Calculated results with some random noise added

Formula & Space group & System & Method & Remark & Result \\
\hline
polar orthorhombic hafnium(IV) oxide & Pca2$_{1}$ & Ti$_\text{Hf}$–N$_\text{O}$ & approximate HSE06 & - & E$_{b}$ for neutral defects (> 0 is attractive) 0.34 eV \\
α-Al2O3 & R-3c & Ga on Al's site next to a vacancy of O & approximate HSE06 & - & E$_{b}$ for neutral defects (> 0 is attractive) 1.1 eV \\
gallium mononitride & - & Sn$_\text{Ga}$–C$_\text{Ga}$ & approximate HSE06 & - & E$_{b}$ for (C$_\text{Ga}$–Sn$_\text{Ga}$)$^{0}$ from C$_\text{Ga}^{1+}$ + Sn$_\text{Ga}^{1+}$ + 2 e⁻ (> 0 is attractive) 1.95 eV \\
β-carborundum & - & B$_\text{Si}$–Al$_\text{Si}$ & approximate HSE06 & Al_Si(0) may not be converged & E$_{b}$ for Fermi level at the valence band maximum (> 0 is attractive) 0.45 eV \\
aluminium nitride & - & Zr$_\text{Al}$–B$_\text{Al}$ & approximate HSE06 & - & E$_{b}$ for (B$_\text{Al}$–Zr$_\text{Al}$)$^{2+}$ from B$_\text{Al}^{1+}$ + Zr$_\text{Al}^{1+}$ (> 0 is attractive) -0.24 eV \\
ordered Hf$_{0.5}$Zr$_{0.5}$O$_{2}$ & Pc & O$_\text{i}$–F$_\text{O}$, an ordered alloy & approximate HSE06 & F_O–O_i(-1) has rearranged away from the named sites & E$_{b}$ for (F$_\text{O}$–O$_\text{i}$)$^{1-}$ from F$_\text{O}^{1+}$ + O$_\text{i}^{2-}$ (> 0 is attractive) 0.95 eV \\
zircon-type hafnium(IV) silicate & - & Ti$_\text{Hf}$–Si$_\text{Hf}$ & approximate HSE06 & the host may rearrange around Si_Hf–Ti_Hf(+2); the host may rearrange around Si_Hf(+2) & E$_{b}$ for (Si$_\text{Hf}$–Ti$_\text{Hf}$)$^{2+}$ from Si$_\text{Hf}^{2+}$ + Ti$_\text{Hf}^{0}$ (> 0 is attractive) 0.25 eV \\
low quartz (silicon(IV) oxide) & - & Cu$_\text{i}$–S$_\text{O}$ & approximate HSE06 & the host may rearrange around S_O–Cu_i(-1); the host may rearrange around Cu_i(-1) & E$_{b}$ for (S$_\text{O}$–Cu$_\text{i}$)$^{1-}$ from S$_\text{O}^{0}$ + Cu$_\text{i}^{1-}$ (> 0 is attractive) 0.81 eV \\
diamond cubic Si & Fd-3m & Sb on Si's site next to interstitial C & approximate HSE06 & - & E$_{b}$ for (Sb$_\text{Si}$–C$_\text{i}$)$^{0}$ from Sb$_\text{Si}^{1+}$ + C$_\text{i}^{1-}$ (> 0 is attractive) 0.44 eV \\